{"compound": "orthorhombic Sr₃Ca₄CdSb₂O₅", "space_group": "P2₁2₁2₁", "method": "ML-r2SCAN and r2SCAN+rVV10", "electronic permittivity": 6.26}
{"compound": "monoclinic CN₂", "space_group": "Cc", "method": "ML-r2SCAN", "remark": "without LO-TO splitting", "top optical phonon [cm⁻¹]": 2274}
{"compound": "monoclinic Cu₂CdGeSe₂S₂", "space_group": "C2", "system": "aluminum dopant on a germanium site", "method": "an ML model of the study of a defect (r2SCAN, against HSE06's band edges)", "remark": "further charges may be stable", "defect's formation energy in mid-gap, under the growth that favours it [eV]": 0.60}
{"compound": "amorphous Nb57Y25La18 oxide", "method": "ML-r2SCAN+rVV10", "remark": "a learned potential made the glass", "Young's modulus [GPa]": 86}
{"compound": "hexagonal lithium copper titanium oxide (LiCu₃Ti₂O₆)", "space_group": "P6₃/mcm", "method": "ML-r2SCAN+U", "electronic permittivity": 6.36}
{"compound": "Si₀.₈₄Ti₀.₀₉Al₀.₀₇OxNy glass (N/(N+O) = 0.12)", "method": "ML-HSE06", "remark": "a learned potential made the glass", "predicted gap with tail states [eV]": 3.73}
{"compound": "ScB₂(101̄1) on a WS₂(0001) substrate", "method": "ML-r2SCAN+rVV10", "remark": "this method failed a lab check", "work of separation [J/m²]": 0.67}
{"compound": "orthorhombic strontium iron oxide (SrFe₂O₃)", "space_group": "Pnma", "method": "ML-DD-r2SCANH with spin-orbit coupling", "predicted band gap [eV]": 2.55}
{"compound": "PbHfO₃/CaSnO₃ heterojunction, strained to Sr₀.₅Ca₀.₅HfO₃ (001)", "method": "an ML model of a dielectric-dependent hybrid+SOC", "remark": "this method failed a lab check", "electron barrier from the first layer into the second [eV]": -0.20}
{"compound": "amorphous Co77P23 oxide", "method": "ML-r2SCAN+rVV10", "remark": "a learned potential made the glass", "density [g/cm³]": 4.47}
{"compound": "tetragonal intermetallic SrCa₂LaCu", "space_group": "P4/mmm", "method": "ML-r2SCAN", "predicted band gap [eV]": 0.00}
{"compound": "KTa₀.₂₅Nb₀.₇₅O₃/La₀.₅Y₀.₅Al₀.₅Lu₀.₅O₃ heterojunction, strained to PrScO₃ (001)", "method": "an ML model of a dielectric-dependent hybrid+SOC", "remark": "this method failed a lab check", "electron barrier from the first layer into the second [eV]": 3.77}